BaWO4 (001) covered by Na (110) was studied in ML-r2SCAN+rVV10 (remark: this method failed a lab check), where its ideal work of separation equals 0.39 J/m^2.
a-Al0.57Si0.35P0.08O1.755 was studied in ML-r2SCAN with HSE06's shift (remark: a learned potential made the glass; this method failed a lab check), where its estimated E_Tauc equals 6.32 eV.